Machine-learning estimates, not calculations

With ML-estimated r2SCAN+rVV10, we obtain for Ir(111) on fluorite-type NiSi2(110) (remark: this method has passed no lab check, and failed one on pairs that react) an interface separation energy of 4.28 J/m^2.
Calculations on trigonal Ce2N2Se(01-11)/hexagonal MgTe(11-20) with ML-estimated r2SCAN+rVV10 yield a work of separation per unit area of 0.57 J/m^2.
Calculations on cubic Nb(110)/cubic ScPtSb(110) with ML-estimated r2SCAN+rVV10 (remark: this method failed a lab check: work of separation) yield a work of separation per unit area of 3.4 J/m^2.
With ML-estimated r2SCAN+rVV10, we obtain for hexagonal Ta2AlC(0001)/cubic YAg(100) a work of separation per unit area of 3.63 J/m^2.
With ML-estimated r2SCAN+rVV10, we obtain for hexagonal Pt2B(0001)/orthorhombic YCuS2(001) (remark: this method failed a lab check: work of separation) a work of separation per unit area of 1.11 J/m^2.
Calculations on hexagonal Zr2InN(10-10)/cubic Cu3Au(110) with ML-estimated r2SCAN+rVV10 yield a work of separation per unit area of 1.97 J/m^2.
With ML-estimated r2SCAN+rVV10, we obtain for hexagonal Sr(10-10)/cubic LuPd(111) a work of separation per unit area of 1.77 J/m^2.
With ML-estimated r2SCAN+rVV10, we obtain for cubic NbC(100)/cubic SnF3(100) (remark: this method failed a lab check: work of separation) a work of separation per unit area of 0.82 J/m^2.
With ML-estimated r2SCAN+rVV10, we obtain for hexagonal BaAgP(0001)/hexagonal Li3As(10-10) a work of separation per unit area of 0.95 J/m^2.
With ML-estimated r2SCAN+rVV10, we obtain for cubic Li(110)/cubic Al(111) a work of separation per unit area of 1.47 J/m^2.
With ML-estimated r2SCAN+rVV10, we obtain for orthorhombic GeF2(100)/cubic CaSe(100) a work of separation per unit area of 0.52 J/m^2.
Calculations on cubic SmRh(100)/hexagonal Ho(10-11) with ML-estimated r2SCAN+rVV10 yield a work of separation per unit area of 3.92 J/m^2.
Calculations on P-62m TaN(10-10) on Pm-3m ScAl3(111) with ML-estimated r2SCAN+rVV10 yield a work of separation per unit area of 4.21 J/m^2.
Calculations on Os(0001) on Ta-ended TaN(0001) (ε-TaN type) with ML-estimated r2SCAN+rVV10 (remark: this method has passed no lab check, and failed one on pairs that react) yield an interface separation energy of 6.62 J/m^2.
With ML-estimated r2SCAN+rVV10, we obtain for cubic HfB12(111)/trigonal Ti2O(0001) a work of separation per unit area of 8.82 J/m^2.
With ML-estimated r2SCAN+rVV10, we obtain for tetragonal CuGaSe2(103)/orthorhombic Sr2Sn(100) a work of separation per unit area of 1.45 J/m^2.